According to ML-r²SCAN, Ru2Au3 in P4/mmm has a ΔEf of 0.1 eV per atom. According to ML-RPBE, the (001) surface of NiNbSb in P4/nmm has a ΔE_CH3* (RPBE) of 1.1 eV. According to ML-r2SCAN+rVV10 with HSE06 band edges, the HgCdO2(100)/MoO3(100) heterojunction has a valence band discontinuity ΔEv (positive if higher in HgCdO2) of 2.2 eV. At the ML-HSE06 + spin-orbit coupling level, Si0.46875Ge0.5Sn0.03125/In0.0625Al0.9375As0.625P0.375 on Si0.75Ge0.25(001) (remark: this method failed a lab check) shows a valence band discontinuity ΔEv (positive if higher in Si0.46875Ge0.5Sn0.03125) of 0.9 eV. At the ML-HSE06 on a learned potential's paths level, Nb migration by the vacancy mechanism in LuNbO4 in C2/c (charge: 2, path: the easiest) shows a migration energy barrier of 2.4 eV. According to ML-r²SCAN, TlGaO3 in R-3 has an electron effective mass m* of 0.16 m_e. At the ML-r²SCAN level, a (111)-oriented GaMg5 surface in P2/m shows a workfunction of 3.8 eV. According to ML-r²SCAN, MnPd4Ni in Cmmm has a shear modulus of 63 GPa. According to ML-r2SCAN with HSE06 band edges, VNi2Ga on β-Ga2O3(-201) (remark: this method failed a lab check) has a Schottky barrier to the conduction band of 0.2 eV. According to ML-r2SCAN+rVV10 with HSE06 band edges, Si on P's site in GeP in C2/m (remark: further charges may be stable) has an E(0/−1) - E_VBM of 0.0 eV. At the ML-HSE06 + spin-orbit coupling level, the junction between Zn0.375Cd0.625S0.1875Se0.8125 and InP grown on InAs0.5625P0.4375(001) (remark: this method failed a lab check) shows a valence band discontinuity ΔEv (positive if higher in Zn0.375Cd0.625S0.1875Se0.8125) of -0.4 eV. According to ML-r2SCAN with HSE06 band edges, InAlP2(001) covered by Ta2Ni (remark: this method failed a lab check) has a Schottky barrier to the conduction band of 1.1 eV. According to ML-r2SCAN+rVV10, amorphous Al68B32 at 2.336 g/cm³ (remark: a learned potential made the glass) has a modulus of elasticity in tension of 140 GPa. At the ML-r²SCAN level, a (001)-oriented Rh2PtSn surface in I4/mmm shows a workfunction of 4.6 eV. According to ML-r2SCAN+rVV10 with HSE06 band edges, Ga(010) on Si3N4(0001) (β-silicon nitride structure) has a Schottky barrier to the conduction band of 3.7 eV. At the ML-r²SCAN level, Ba2Pd2Au in P4/mbm shows a plasma energy of 2.9 eV. According to ML-r²SCAN, Y2Ni2Ag5Au5 in C2/m has a ΔEf of -0.3 eV per atom. According to ML-r2SCAN+rVV10, the (001) surface of Zn6Sn2GeO12 in P42/mbc has an ionization potential (IP) of 6.2 eV. At the ML-r²SCAN level, scandium oxybromide in Pnma shows an ε_inf of 3.9. According to ML-r²SCAN, Mg3RhIr2In3 in P-62m has a predicted band gap of 0.0 eV. At the ML-r²SCAN level, Ca4Al3BrN2F10 in Pc shows an effective hole mass of 4 m_e. According to ML-r2SCAN+rVV10 with HSE06 band edges, the TbN(100)/rhombohedral GeTe(11-20) heterojunction (remark: 4f levels left out) has a valence band discontinuity ΔEv (positive if higher in TbN) of -0.7 eV. At the ML-r²SCAN level, a neutral Ga vacancy (V_Ga) in Ti6Ir7Ga16 in Fm-3m (Ga-rich growth conditions) shows a formation energy E_f of 0.7 eV. At the ML-r²SCAN level, the crystalline Ba3NbN4–a-HfO2 interface (remark: a learned potential made the glass) shows a work of separation W_sep without relaxation of 2.5 J/m2.